Machine-learning estimates (not first-principles results)

Calculations on PbBi2Po4 (R-3m) with ML-r2SCAN yield an average electron effective mass of 0.108 mₑ.
Calculations on Te$_{2}$SeO$_{4}$F$_{6}$ (P2$_{1}$2$_{1}$2$_{1}$) with ML-r2SCAN yield an average electron effective mass of 4.0 mₑ.
Calculations on Sr$_{4}$MgZn$_{7}$O$_{12}$ (Fddd) with ML-r2SCAN yield an average electron effective mass of 0.34 mₑ.
With ML-r2SCAN+U+rVV10, we obtain for Tl3ZnMn2Cl9 (R3m) an average electron effective mass of 0.74 mₑ.
With ML-HSE06 with spin-orbit coupling where it matters, over all directions, we obtain for Hf$_{6}$P$_{4}$S$_{9}$O$_{9}$ (P31m) (carriers: electrons) an average electron effective mass of 0.95 mₑ.
Calculations on Ti$_{4}$V$_{4}$GaO$_{18}$ (Pmn2$_{1}$) with ML-r2SCAN+rVV10 yield an average electron effective mass of 3.7 mₑ.
With ML-r2SCAN, we obtain for Li$_{6}$V$_{2}$O$_{5}$(AsO$_{4}$)$_{2}$ (C2/c) an average electron effective mass of 13.0 mₑ.
With ML-r2SCAN, we obtain for RaLa$_{2}$F$_{8}$ (C2/m) an average electron effective mass of 15.0 mₑ.
Calculations on KMnCl2F (P4/mmm) with ML-r2SCAN+U yield an average electron effective mass of 0.45 mₑ.
With ML-r2SCAN, we obtain for BiMg2AsO6 (Cmcm) an average electron effective mass of 0.74 mₑ.
Calculations on Mg$_{7}$TaSiGeN$_{9}$ (R$\bar{3}$m) with ML-r2SCAN yield an average electron effective mass of 0.43 mₑ.
With ML-r2SCAN, we obtain for SrPtAs2O5 (R3) an average electron effective mass of 1.35 mₑ.
Calculations on Rb$_{4}$PuF$_{10}$ (P4/m) with ML-r2SCAN yield an average electron effective mass of 31 mₑ.
Calculations on Sr2NbN3 (C2/c) with ML-r2SCAN yield an average electron effective mass of 1.10 mₑ.
Calculations on yaroshevskite (Cu$_{9}$V$_{4}$O$_{18}$Cl$_{2}$) with ML-r2SCAN+U+rVV10 yield an average electron effective mass of 8.5 mₑ.
Calculations on CaSnF$_{6}$ (P312) with ML-r2SCAN yield an average electron effective mass of 0.75 mₑ.
With ML-r2SCAN, we obtain for Ho$_{2}$Se$_{3}$ (Pnma) an average electron effective mass of 0.43 mₑ.
Calculations on Sr$_{2}$HCl$_{2}$F (P$\bar{4}$m2) with ML-r2SCAN yield an average electron effective mass of 0.66 mₑ.
Calculations on Ba$_{8}$Te$_{3}$Se$_{3}$S$_{2}$ (R$\bar{3}$m) with ML-HSE06 with spin-orbit coupling where it matters, over all directions yield an average electron effective mass of 0.45 mₑ.
Calculations on LiWP$_{2}$O$_{7}$ (P1) with ML-r2SCAN+U yield an average electron effective mass of 0.73 mₑ.
Calculations on SbMo$_{2}$F$_{11}$ (Ibam) with ML-r2SCAN+U yield an average electron effective mass of 1.83 mₑ.
With ML-r2SCAN+U, we obtain for NiMnTiO4 (P4322) an average electron effective mass of 3.0 mₑ.
With ML-r2SCAN+rVV10, we obtain for orthorhombic InCsI2 (Amm2) an average electron effective mass of 0.38 mₑ.
With ML-r2SCAN+rVV10, we obtain for RhSF (P3m1) an average electron effective mass of 1.36 mₑ.
Calculations on Rb2HfI2Br4 (P-1) with ML-r2SCAN+rVV10 yield an average electron effective mass of 2.08 mₑ.
Calculations on Bi6CoS10 (R-3m) with ML-r2SCAN+rVV10 yield an average electron effective mass of 1.49 mₑ.
With ML-HSE06 with spin-orbit coupling where it matters, over all directions, we obtain for Ca$_{3}$AlN$_{3}$ (Cmce) an average electron effective mass of 0.47 mₑ.
With ML-r2SCAN, we obtain for BaCa3Ge2 (Pmc21) an average electron effective mass of 0.275 mₑ.
With ML-r2SCAN+rVV10, we obtain for LiCrGeO3 (P21/m) an average electron effective mass of 1.99 mₑ.
With ML-r2SCAN, we obtain for Bi2Sr3S6 (C2/m) an average electron effective mass of 0.40 mₑ.
With ML-r2SCAN, we obtain for Sr$_{2}$LaO$_{5}$ (C2/m) an average electron effective mass of 1.80 mₑ.
Calculations on K$_{3}$PdBi$_{3}$O$_{8}$ (R$\bar{3}$m) with ML-r2SCAN yield an average electron effective mass of 0.90 mₑ.